Machine-learning estimates, not calculations

Calculations on Fm-3m ErAs(100) covered by Im-3m W(100) with estimated r2SCAN+rVV10 yield an interfacial work of separation of 2.73 J m-2.
With estimated r2SCAN+rVV10, we obtain for Fm-3m ZrN(100) covered by P-6m2 MoP(0001) an interfacial work of separation of 3.15 J m-2.
With estimated r2SCAN+rVV10, we obtain for Immm Li2PdO2(011) covered by P63/mmc Ti2AlN(0001) (remark: this method failed a lab check: work of separation) an interfacial work of separation of 5.13 J m-2.
With estimated r2SCAN+rVV10, we obtain for F-43m LiZnN(100) covered by Fm-3m Ca(111) (remark: this method failed a lab check: work of separation) an interfacial work of separation of 1.54 J m-2.